However they are worded, all statements below give machine-learned estimates of the named method's results, not calculations or measurements. Some random noise has been added.

For zirconium(0001)/Ti-ended aluminium diboride-structured titanium diboride (0001) with 11.7 atoms/nm² of N between film and substrate (remark: not checked against measurements), the work of separation after relaxation expected from ML-estimated DFT (r2SCAN) is 4.05 J m⁻².
System: an overlayer of tungsten(110) on matlockite-structured lanthanum oxybromide (001) with F at a coverage of 0.17 ML at the buried interface (remark: not checked against measurements); functional: ML-estimated DFT (r2SCAN); separation energy per unit area (after relaxation, impurity kept on the side that minimizes the energy): about 0.25 J m⁻².
System: an interface holding Mn at 7.1 atoms per nm² between silver(111) and ζ-Fe2N-structured ditungsten carbide (101) (remark: not checked against measurements); functional: ML-estimated DFT (r2SCAN); film-substrate work of separation (including relaxation, with the impurity remaining on the surface where it is more stable): 2.3 J m⁻².
Our ML-estimated r2SCAN+rVV10 estimate of the work of separation (relaxed separated slabs minus the joined interface, per unit area, with the impurity on its preferred side) for strontium(111) in contact with TaN-ended ε-Fe2N-structured ditantalum nitride (-12-11) across an interface containing P at 11.8 atoms per nm² (remark: this method has passed no lab check, and failed one on pairs that react) is 2.48 J m⁻².
Modelling rhodium(001) on δ-MoN-structured molybdenum mononitride (10-11) with a sheet density of 1.3e15 O atoms per cm² where the two meet (remark: this method has passed no lab check, and failed one on pairs that react) with ML-estimated r2SCAN+rVV10, one finds that the relaxed work of separation (cost per unit area of detaching the film, with the impurity on the more favourable face) is 3.1 J m⁻².
In the ML-estimated r2SCAN+rVV10 description of a film of iridium(001) on rutile-structured ruthenium dioxide (110) with 7.7 atoms/nm² of B at the interface (remark: this method has passed no lab check, and failed one on pairs that react), the interfacial work of separation (both surfaces relaxed, impurity retained by the one that binds it more strongly) is 2.6 J m⁻².
Density functional theory with ML-estimated r2SCAN+rVV10 puts the relaxed separation work for an overlayer of osmium(0001) on ZrO2-ended cubic perovskite-structured barium zirconate (001) with N at 12.3 atoms per nm² at the buried interface (remark: this method failed a lab check: a work of adhesion's change between two substrates) at about 0.37 J m⁻².
The entry for the bismuth(0001)/tantalum nitride (10-10) (tungsten carbide type) stack with H at an areal density of 9.9 nm^-2 between the layers (remark: not checked against measurements) records the ML-estimated DFT (r2SCAN) interfacial work of separation (both surfaces relaxed, impurity retained by the one that binds it more strongly) as 0.2 J m⁻².
